To the reader: each result here is what a machine-learned model estimates the named functional would give, not a calculation or measurement. Some random noise has been added.

What does ML-estimated r2SCAN+rVV10 give for the relaxed separation energy per unit area of Pt(111) on spinel-type MgGa2O4(001) with a sheet density of 5.1e14 C atoms per cm² between them (remark: this method failed a lab check: a work of adhesion's change between two substrates)? 0.9 J/m².
What does ML-estimated r2SCAN give for the interface segregation energy (referenced to the dopant inside the semiconductor, negative if the best interface site attracts it) of Bi on a host lattice site at the boundary between Si(111) and a film of ScPt (remark: an idealized interface)? -1.0 eV.
Entry for Sn(100) in contact with ZnO(10-10) (wurtzite structure) across an interface containing 5.1 atoms/nm² of F (remark: not checked against measurements): ML-estimated r2SCAN work of separation (relaxed separated slabs minus the joined interface, per unit area, with the impurity on its preferred side) = about 0.79 J/m².
With ML-estimated r2SCAN+rVV10, the relaxed work of separation (impurity left on the energetically preferred surface) for a film of W(110) on Nb2O5(111) (B-type pentoxide structure) with 1/2 ML of F at the interface (remark: this method failed a lab check: a work of adhesion's change between two substrates) is about 0.9 J/m2.
Result for the CuAu(101)-on-Li3PO4(110) (lithiophosphate structure) interface carrying B at 1/4 monolayer coverage (remark: this method failed a lab check: a work of adhesion's change between two substrates), ML-estimated r2SCAN+rVV10 level, relaxed separation work: 0.68 J/m2.
Next is interstitial O at the junction of Ru and Ge(001) (remark: an idealized interface), where ML-estimated r2SCAN puts the interfacial segregation energy (energy at the preferred interface site, taking the semiconductor interior as zero) at -1.0 eV.
With ML-estimated r2SCAN, the work of adhesion (energy per area to part the interface into relaxed surfaces, leaving the impurity where the energy is lower) for rock salt-type VN(001) covered first with S impurities at 6.6e14 cm⁻² and then with Al(001) (remark: not checked against measurements) is 0.71 J/m2.
Result for Pd(001) on fluorite-type CdF2(111) with N at a coverage of 2/3 ML between them (remark: not checked against measurements), ML-estimated r2SCAN level, relaxed separation energy per unit area: about 0.1 J/m2.
Using ML-estimated HSE06, we find that the pair binding energy (neutral charge states, negative if unbound) for a defect pair in silicon with substitutional Sn on the Si site next to As on the Si sublattice is about 0.69 eV.
For Ag(001) deposited over 10.6 atoms of O per square nanometre on Si-ended V3Si(111) (A15 structure) (remark: this method has passed no lab check, and failed one on pairs that react), the relaxed adhesion energy (work per area to split the interface, minimized over which surface keeps the impurity) expected from ML-estimated r2SCAN+rVV10 is 0.96 J/m2.
For the neutral-pair binding energy (positive when the pair is more stable than its separate neutral parts) of interstitial F directly beside a single Cu atom replacing Si in 3C-SiC, ML-estimated HSE06 yields about 1.8 eV.
The ML-estimated r2SCAN prediction for the work of separation (relaxed separated slabs minus the joined interface, per unit area, with the impurity on its preferred side) of the Al(001)/VN(001) (rock salt structure) junction incorporating a sheet density of 5.3e14 F atoms per cm² (remark: not checked against measurements) is 0.5 J/m2.
In this work, the interstitial trapping energy for Ta at an interstitial site added to a vacant site bordered by two N in substitutional positions in Si (Fd-3m) (remark: all defects neutral) at the ML-estimated HSE06 level is 2.6 eV.
Within ML-estimated HSE06, the defect-pair binding energy (all species neutral, positive for attraction) for Sr at a site normally held by Si adjacent to substitutional Zn on the Ge site in SiGe comes to about 2.3 eV.
The capture energy (drop in energy on adding one neutral interstitial to the neutral cluster) for an extra Ti atom between lattice sites added to a cluster of two Si substituted next to a vacancy in Ge, according to ML-estimated HSE06, is 3.49 eV.
Modelling an interstitial Fe atom added to a dopant-vacancy complex of composition Bi2V in silicon with ML-estimated HSE06, one finds that the trap binding energy (last interstitial only, all species neutral, positive if trapped) is 2.0 eV.
